Estimated by a model fitted to DFT

Formula & Space group & Case & Functional & Migration barrier [eV] \\
\hline
ordered zinc blende Si$_{0.5}$Ge$_{0.5}$ & - & interstitial Re (Re$_\text{i}$) diffusion, q = -1 & ML-DFT-r2SCAN & 1.33 \\
bixbyite scandium oxide & - & interstitial Cu (Cu$_\text{i}$) diffusion, q = +2 & surrogate DFT-r2SCAN & 1.15 \\
Cu & Fm-3m & Lu migration by the vacancy mechanism, fcc, on Cu's site, paired with a vacancy of Cu & ML-predicted DFT-r2SCAN & 1.01 \\
rock salt titanium carbide & - & diffusion of Ti-site Cl via Ti vacancies & estimated DFT-r2SCAN & 4.51 \\
tetragonal zirconia & - & interstitial Fe (Fe$_\text{i}$) diffusion, q = +2 & ML-predicted DFT-r2SCAN & 2.27 \\
zinc blende gallium antimonide & - & interstitial Si (Si$_\text{i}$) diffusion, q = -2 & ML-estimated DFT-HSE06 & 0.88 \\
hexagonal lanthanum oxide & - & interstitial S (S$_\text{i}$) diffusion, q = 0 & ML-predicted DFT-r2SCAN & 0.88 \\
bixbyite indium oxide & - & interstitial C (C$_\text{i}$) diffusion, q = +4 & ML-predicted DFT-r2SCAN & 1.77 \\
rhombohedral lanthanum aluminate & - & interstitial Ca (Ca$_\text{i}$) diffusion, q = +2 & ML-DFT-r2SCAN & 1.61 \\